Machine-learning estimates, not calculations

- monoclinic Co2Al9(001)/rhombohedral RbNdO2(0001) stack: estimated r2SCAN+rVV10 (remark: this method failed a lab check: work of separation) interfacial work of separation 0.4 J/m²
- Fm-3m Co(111) on Cmcm ZrSi(010): estimated r2SCAN+rVV10 interfacial work of separation 3.8 J/m²
- cubic Ag(110)/tetragonal TiAl3(001) stack: estimated r2SCAN+rVV10 interfacial work of separation 2.3 J/m²
- tetragonal ZrH2(101)/orthorhombic ZrGe(001) stack: estimated r2SCAN+rVV10 interfacial work of separation 2 J/m²